Properties predicted by machine learning:

We ran ML-r²SCAN with HSE06's shift on amorphous La2O3-SiO2-Y2O3 (molar ratio 69.3:24.6:6.1) (remark: a learned potential made the glass; this method failed a lab check) and found that its predicted Tauc gap is 5.19 eV.

When amorphous Ta87Cu13 oxide is calculated with ML-r²SCAN with HSE06's shift (remark: a learned potential made the glass; this method failed a lab check), the predicted Tauc gap is 4.47 eV.